Estimated by a model fitted to DFT

Crystal; Space group; Case; Functional; Remark; Result
ordered Hf₀.₅Zr₀.₅O₂; Pc; complex formed by interstitial oxygen and a manganese-for-hafnium substitution, ordered arrangement of the alloy atoms; ML-predicted DFT-HSE06; shallow levels aren't counted; (+3/+2) triple donor level below the conduction band 4.89 eV
monoclinic ZrO2; P21/c; Al on Zr's site next to Sb on Zr's site; ML-predicted DFT-HSE06; shallow levels aren't counted; (0/−2) transition level below the conduction band 1.52 eV
boron nitride (BN); F-43m; complex formed by a silicon-for-boron substitution and a calcium-for-boron substitution; surrogate DFT-HSE06; shallow levels aren't counted; (+1/0) donor level below the conduction band 5.09 eV
gallium(III) phosphide (GaP); -; complex formed by a missing phosphorus atom and a selenium-for-phosphorus substitution; ML-estimated DFT-HSE06; shallow levels aren't counted; (0/−1) acceptor level below the conduction band 0.48 eV
baddeleyite-type hafnium dioxide; -; complex formed by an interstitial cobalt atom and a tungsten-for-hafnium substitution; ML-predicted DFT-HSE06; shallow levels aren't counted; (−2/−3) triple acceptor level below the conduction band 0.44 eV
corundum (aluminium oxide); -; complex formed by a scandium-for-aluminum substitution and an iron-for-aluminum substitution; surrogate DFT-HSE06; shallow levels aren't counted; (+2/+1) double donor level below the conduction band 7.63 eV
bixbyite indium sesquioxide; Ia-3; complex formed by a sodium-for-indium substitution and an iron-for-indium substitution; ML-estimated DFT-HSE06; shallow levels aren't counted; (0/−1) acceptor level below the conduction band 1.77 eV
rutile GeO2; P42/mnm; vacancy of Ge next to interstitial Li; surrogate DFT-HSE06; shallow levels aren't counted; (+1/0) donor level below the conduction band 2.68 eV
β-Si3N4; P63/m; Re on Si's site next to interstitial K; ML-predicted DFT-HSE06; shallow levels aren't counted; (0/−1) acceptor level below the conduction band 1.46 eV
germanium (Ge); -; complex formed by an interstitial potassium atom and a substitutional bismuth atom; surrogate DFT-HSE06; shallow levels aren't counted; (+2/0) transition level below the conduction band 0.13 eV
alpha-quartz silicon dioxide; P3₂21; complex formed by an interstitial carbon atom and a phosphorus-for-silicon substitution; estimated DFT-HSE06; shallow levels aren't counted; (0/−1) acceptor level below the conduction band 3.21 eV